Surrogate-model predictions

hexagonal La (0001)/hexagonal NbB2 (11-20); surrogate r2SCAN+rVV10; work of interfacial separation 3.43 J/m^2
hexagonal Ni3N (11-21)/trigonal Ho2O2Se (0001); surrogate r2SCAN+rVV10 (remark: this method failed a lab check: work of separation); work of interfacial separation 1.45 J/m^2
α-Ga (100)/cubic Cs2TeBr6 (111); surrogate r2SCAN+rVV10 (remark: this method failed a lab check: work of separation); work of interfacial separation 0.3 J/m^2
fcc Th (111)/cubic TiN (100); surrogate r2SCAN+rVV10; work of interfacial separation 2.14 J/m^2
P63/mmc Pr(0001) on P-421m AgYTe2(100); surrogate r2SCAN+rVV10 (remark: this method failed a lab check: work of separation); work of interfacial separation 1.48 J/m^2
cubic TmAu (111)/fcc Al (111); surrogate r2SCAN+rVV10; work of interfacial separation 2.43 J/m^2
Im-3m Na(110) on P4/nmm HfSiS(001); surrogate r2SCAN+rVV10; work of interfacial separation 0.73 J/m^2
bcc Li (110)/α-Ga (111); surrogate r2SCAN+rVV10; work of interfacial separation 1.84 J/m^2
hexagonal Hf (0001)/bcc W (100); surrogate r2SCAN+rVV10; work of interfacial separation 5.54 J/m^2
orthorhombic Pd3B (001)/trigonal SrMg2Sb2 (10-11); surrogate r2SCAN+rVV10 (remark: this method failed a lab check: work of separation); work of interfacial separation 1.65 J/m^2
P6/mmm YCu5(10-10) on Fddd RuAl2(101); surrogate r2SCAN+rVV10 (remark: this method failed a lab check: work of separation); work of interfacial separation 2.89 J/m^2
cubic Ir3Ge7 (100)/body-centered tetragonal In (101); surrogate r2SCAN+rVV10; work of interfacial separation 1.58 J/m^2
R-3c LaCuO3(11-20) on Ia-3 Dy2O3(110); surrogate r2SCAN+rVV10 (remark: this method failed a lab check: work of separation); work of interfacial separation 2.1 J/m^2
cubic Ir3Ge7 (110)/tetragonal Ni3P (110); surrogate r2SCAN+rVV10; work of interfacial separation 2.3 J/m^2
Pnma SrNbO3(010) on P63/mmc Nb2GaC(0001); surrogate r2SCAN+rVV10; work of interfacial separation 2.94 J/m^2
cubic LaB6 (111)/cubic Li2Te (111); surrogate r2SCAN+rVV10 (remark: this method failed a lab check: work of separation); work of interfacial separation 0.53 J/m^2
Fm-3m Cs2PtCl6(110) on Cc Cu2SiS3(010); surrogate r2SCAN+rVV10; work of interfacial separation 0.35 J/m^2
trigonal Zr5Te6 (11-20)/trigonal HfTe2 (0001); surrogate r2SCAN+rVV10; work of interfacial separation 0.61 J/m^2
I41/amd Mo2N(101) on Fm-3m NaCl(100); surrogate r2SCAN+rVV10 (remark: this method failed a lab check: work of separation); work of interfacial separation 0.79 J/m^2
Cmcm YSi(010) on Fm-3m Cu(110); surrogate r2SCAN+rVV10; work of interfacial separation 2.47 J/m^2
Im-3m Na(111) on P41212 SiO2(101); surrogate r2SCAN+rVV10 (remark: this method failed a lab check: work of separation); work of interfacial separation 2.6 J/m^2
Pnma ZrPtGe(001) on P6222 TaGe2(10-10); surrogate r2SCAN+rVV10; work of interfacial separation 2.93 J/m^2
tetragonal Hf3Te2 (001)/tetragonal Zr5Te4 (110); surrogate r2SCAN+rVV10; work of interfacial separation 0.58 J/m^2
RuO2 (101) covered by Al3Sc (111); surrogate r2SCAN+rVV10 (remark: this method has passed no lab check, and failed one on pairs that react); work of separation (WoS) 4.17 J/m^2